Estimated by a model fitted to DFT

{"compound": "β-Si3N4", "space_group": "P63/m", "system": "P_Si-Se_N complex", "method": "ML-HSE06", "binding energy of the pair in charge state -4 [eV]": 1.24}
{"compound": "4H-SiC", "system": "Al atom occupying a Si site paired with Br in place of one C atom", "method": "ML-estimated HSE06", "E_B (neutral) [eV]": 3.66}
{"compound": "diamond cubic Si", "space_group": "Fd-3m, No. 227", "system": "vanadium interstitial neighboring a Mn interstitial", "method": "estimated HSE06 hybrid DFT", "binding energy Eb (Mn(i)[+1] + vanadium(i)[+1] → (Mn(i)–vanadium(i))[+2], positive if bound) [eV]": 0.64}
{"compound": "wurtzite AlN", "space_group": "P63mc", "system": "As at a site normally held by Al directly beside a single B atom replacing Al", "method": "estimated HSE06", "neutral complex dissociation energy [eV]": 0.56}
{"compound": "monoclinic HfO2", "space_group": "P21/c", "system": "S on O's site next to interstitial vanadium (V, which isn't a vacancy)", "method": "ML-HSE06", "complex binding energy (energy released on pairing) for S(O)× + vanadiumᵢ• → (S(O)-vanadiumᵢ)• [eV]": 0.52}
{"compound": "alpha-quartz SiO2", "system": "Al_Si-Zn_Si pair", "method": "ML-predicted HSE06", "binding energy (positive if they attract) (Fermi level at the conduction band's bottom) [eV]": -2.07}
{"compound": "beta-Ga2O3", "system": "single Ga interstitial adjacent to B on the Ga sublattice", "method": "ML-HSE06", "binding energy (positive if they attract) (B_Ga(0) + Ga_i(+1) → B_Ga–Ga_i(+1)) [eV]": 1.97}
{"compound": "sapphire (Al2O3)", "system": "Te at a site normally held by O and a vacant Al site on neighbouring sites", "method": "estimated HSE06", "complex binding energy, Te_O(+2) + v_Al(+2) → Te_O–v_Al(+4) [eV]": 6.95}